Task: estimate the ML-DFT-r2SCAN result for orthorhombic SnCo$_4$Mg$_3$O$_{12}$ in Pmc2$_1$, No. 26.
Answer: Debye temperature of the mean phonon frequency 814 K